* Cs₅Ge₂SeS₆ (P-1), (11-1) surface: ML-r2SCAN ionization potential (IP) 3.84 eV
* Be₂HfF₈ (P4/nnc), (100) surface: ML-r2SCAN ionization potential (IP) 10.27 eV
* CaRuS₃ (Pnma), (100) surface: ML-r2SCAN surface energy per unit area 0.74 J/m2
* crystalline W3Os on amorphous Al2O3: ML-r2SCAN (remark: a learned potential made the glass; this method failed a lab check) effective metal work function 4.60 eV